Surrogate-model predictions (not first-principles results)

ML-r2SCAN gives RbBa2In6 (P-4) an absorptive part of the interband relative permittivity at 1 eV of 29.9.

ML-r2SCAN gives cubic CrMg6S8 (Fm-3m, No. 225) an absorptive part of the interband relative permittivity at 1 eV of 3.40.

ML-r2SCAN gives In11Pd16Rh (Ama2) an absorptive part of the interband relative permittivity at 1 eV of 38.5.

ML-r2SCAN predicts that cubic Pd2MgY (Fm-3m, No. 225) has an absorptive part of the interband relative permittivity at 1 eV of 13.3.

ML-r2SCAN+rVV10 gives Dy4Bi2AsSe (P2/m) an absorptive part of the interband relative permittivity at 1 eV of 3.83.

ML-r2SCAN gives tetragonal Fe5Cr4Hf (P4/mmm, No. 123) an absorptive part of the interband relative permittivity at 1 eV of 39.0.

ML-r2SCAN predicts that monoclinic Y6Sb2TeS3 (C2, No. 5) has an absorptive part of the interband relative permittivity at 1 eV of 17.6.

ML-r2SCAN+rVV10 predicts that trigonal Rh2LaBaP2 (P-3m1, No. 164) has an absorptive part of the interband relative permittivity at 1 eV of 20.4.